These calculated values have been blurred a little, so none is exact

At the approximate HSE06 level, a complex of a substitutional Hf impurity at the Si site and a Cu interstitial defect (Hf_Si–Cu_i) in α-quartz SiO2 (P3221) (remark: the host may rearrange around Hf_Si–Cu_i(-1)) shows an E_c − ε(+1/-1) of 2.28 eV.
According to approximate HSE06, a complex of a substitutional Sn impurity at the In site and an In-site vacancy (Sn_In–V_In) in monoclinic InGaZnO4 (indium gallium zinc oxide) (P2/m) (ordered alloy) (remark: Sn_In–v_In(+2) can rearrange into a lower defect; the host may rearrange around Sn_In–v_In(+2); a lower state of Sn_In–v_In(+2) may be missing; the host may rearrange around Sn_In–v_In(+1)) has an E_c − ε(+2/+1) of 2.38 eV.
According to approximate HSE06, a complex of a substitutional Ga impurity at the Zr site and a substitutional Nb impurity at the Zr site (Ga_Zr–Nb_Zr) in baddeleyite (ZrO2) has an E_c − ε(-1/-2) of 0.88 eV.
According to approximate HSE06, a complex of an As-on-Ga antisite defect and a substitutional C impurity at the As site (As_Ga–C_As) in GaAs (gallium arsenide) has an E_c − ε(+1/0) of 1.01 eV.